Predictions of a model fitted to DFT for materials that may not exist.

Within ML-r²SCAN+rVV10, Pd(110)/monolayer antimonene is found to have a W_ad (unrelaxed) of 3.13 J m⁻².

Within ML-r²SCAN+rVV10, C9H12O4 (P63mc) is found to have a B_0 of 13.0 GPa.

Cd(0001) bonded to ThO2(110) was studied in ML-r²SCAN+rVV10 with HSE06 band edges, where its n-type SBH equals 2.90 eV.

Within ML-r²SCAN+rVV10, amorphous Al81Zr19 oxide (remark: a learned potential made the glass) is found to have a mass density (ρ) of 3.72 g/cm3.